ML estimates for materials that may not exist:

ML-r²SCAN run on Ba₂Y₄Cu₂Pd(112̄0) surface (P6₃mc, no. 186) finished: tensile surface stress averaged over directions = 0.41 N/m
ML-r²SCAN run on Y₂Pt₆Sn (C2/m, no. 12) finished: states at Fermi level = 0.406 per eV per atom
ML-r²SCAN run on CoGeN₂ (Pna2₁, no. 33), at T = 300 K finished: frequency below which heat is carried (90%) = 155 cm-1
ML-r²SCAN run on Ti5PdRu4 (P4/mmm) finished: interband ε2 (3 eV) = 28.9